# Predictions of a model fitted to DFT for materials that may not exist

| formula | space group | case | theory | E_vac − E_VBM [eV] |
|---|---|---|---|---|
| CsCr2FeNiF12 | Imma | (103) surface, from the bulk band edges | ML-r2SCAN+U | 7.35 |